CHf₃Te (Pm), (201̄) face by ML-r2SCAN → specific surface energy 1.24 J/m^2
single-layer arsenene contacted by VTe₂ by ML-r2SCAN+rVV10 → work per unit area to rigidly separate the interface 0.26 J/m^2
Ac₄AgLiO₈ (Cmmm) by ML-r2SCAN and HSE06 → static k value 24.8
Ba3ZnAs4 (Cm) by ML-r2SCAN → optical dielectric constant calculated with r2SCAN 9.8
K₂MoO₆Ti (P3̄1c) by ML-r2SCAN → E_form -2.52 eV/atom
YNi4As (Cmmm), (010) surface by ML-RPBE → S adsorption energy (RPBE) -2.37 eV
Bi2MoO6 (Aea2) by ML-HSE06 → static k value 42.8
non-crystalline Al₀.₈₇Si₀.₁₃O₁.₀₄₃N₀.₃₄₈ by ML-r2SCAN+rVV10 (remark: a learned potential made the glass) → E_form -2.67 eV/atom
Ti3AgC (Cmcm) by ML-r2SCAN → E_form -0.44 eV/atom
GeRh₃Sr₂ (P4₁32) by ML-r2SCAN → K_0 105 GPa
CaHCl(001) (P4/nmm)/Si(111) (Fd3̄m) junction by ML-r2SCAN+rVV10 (remark: this method failed a lab check) → work of separation (WoS) 0.43 J/m^2
film of a-Al₀.₉Ta₀.₁O₁.₆ on single-layer MoSe₂ by ML-r2SCAN with hybrid band edges (remark: a learned potential made the glass; this method failed a lab check) → electron tunneling barrier 1.78 eV
non-crystalline Ti₀.₆₅Sr₀.₂Al₀.₁₅O₁.₄₃₂N₀.₁₉₅ by ML-r2SCAN (remark: a learned potential made the glass) → ε(0) 21.0
Se₂SiTe₂U₂ (Cm), U_Si–Si_U double antisite, charge: 0 by ML-r2SCAN+rVV10 → defect formation energy E_form of a closely spaced antisite pair 2.52 eV
amorphous Y37Al30Hf24Sc9 oxide by ML-r2SCAN+rVV10 (remark: a learned potential made the glass) → E_form -3.65 eV/atom
NbRh₃ on In₂AsP(110) by ML-r2SCAN → specific interfacial energy 0.52 J/m^2